Learned estimates of DFT results (not first-principles results).

Task: estimate the ML-r²SCAN+rVV10 result for In4Cl7 (space group C2/c).
Answer: estimated E_g^dir 2.89 eV

Task: estimate the ML-r2SCAN result for stillwellite-type calcium borophosphate.
Answer: estimated E_g^dir 6.40 eV

Q: What does ML-r2SCAN give for tetragonal Be4 Sb2 Si1 Te3 (space group I4̄m2)?
A: The estimated E_g^dir is 1.33 eV.

Q: What does ML-HSE06 give for rhombohedral Al4 F15 Ir1 (space group R3̄c)?
A: The estimated E_g^dir is 4.76 eV.